Machine-learning estimates, not calculations

{"compound": "Cr(110) on SrO(110) (rock salt structure)", "method": "surrogate r2SCAN+rVV10", "remark": "this method failed a lab check: a work of adhesion's change between two substrates", "work of separation [J/m^2]": 1.8}
{"compound": "hexagonal Ti(10-10)/rhombohedral Bi2GeTe4(0001) junction", "method": "surrogate r2SCAN+rVV10", "remark": "this method failed a lab check: work of separation", "work of separation [J/m^2]": 2.35}